Values estimated by a neural network for possibly hypothetical materials.

When trigonal SiO2(10-10)/cubic Y3Al5O12(110) is calculated with ML-r²SCAN+rVV10, the interface dipole Δ is 3.10 eV.

We ran ML-r²SCAN+rVV10 on spinel Co3O4(110)/cubic SrF2(110) and found that its interface dipole Δ is 1.53 eV.

When Pnma CaZrO3(100) on P2/c InNbO4(110) is calculated with ML-r²SCAN+rVV10, the interface dipole Δ is -0.51 eV.

We ran ML-r²SCAN+rVV10 on cubic RuSi(100)/rhombohedral RbTbSe2(10-14) and found that its interface dipole Δ is 1.13 eV.

We ran ML-r²SCAN+rVV10 on tetragonal SnO(001)/tetragonal Rb2CaH4(001) and found that its interface dipole Δ is 0.51 eV.

We ran ML-r²SCAN+rVV10 on hexagonal Mg(0001)/orthorhombic ScAlN2(100) [wurtzite (11-20)] and found that its interface dipole Δ is 1.02 eV.

We ran ML-r²SCAN+rVV10 on cubic HfO2(111)/trigonal BaZnO2(10-10), lattice match 2 and found that its interface dipole Δ is 1.22 eV.

When P3121 GeO2(10-11) on Fd-3m ZnAl2O4(100), fit 2 is calculated with ML-r²SCAN+rVV10, the interface dipole Δ is 0.03 eV.

When fcc Co(100)/orthorhombic Sc2Se3(001) is calculated with ML-r²SCAN+rVV10, the interface dipole Δ is 0.00 eV.

When tetragonal MnGa(001)/tetragonal CuInSe2(110), lattice match 2 is calculated with ML-r²SCAN+rVV10, the interface dipole Δ is -0.59 eV.

We ran ML-r²SCAN+rVV10 on tetragonal Sr2TiO4(001)/cubic Si(110), lattice match 2 and found that its interface dipole Δ is -3.58 eV.

When cubic TiIr3(100)/rhombohedral NaLuS2(10-14), lattice match 2 is calculated with ML-r²SCAN+rVV10, the interface dipole Δ is 1.72 eV.

When orthorhombic Cd2GeAs4(001)/zinc-blende ZnTe(110) is calculated with ML-r²SCAN+rVV10, the interface dipole Δ is -0.14 eV.

We ran ML-r²SCAN+rVV10 on marcasite-type CuSe2(010)/aragonite-type NdBO3(011) and found that its interface dipole Δ is 0.30 eV.

When Fm-3m RbH(100) on I-42d CuInTe2(001), fit 3 is calculated with ML-r²SCAN+rVV10, the interface dipole Δ is -1.84 eV.

We ran ML-r²SCAN+rVV10 on cubic SiC2N4(110)/orthorhombic Sr2Si(100) and found that its interface dipole Δ is 1.97 eV.